Learned estimates of DFT results for known or invented materials (not simulated directly):

Formula	Space group	Functional	Remark	Result
non-crystalline Ta0.58Ti0.36Bi0.06Ox	-	ML-r2SCAN+rVV10	a learned potential made the glass	E-modulus 96 GPa
HfSc2Rb2Te6	#12	ML-r2SCAN+rVV10	-	electron effective mass m* 0.71 m₀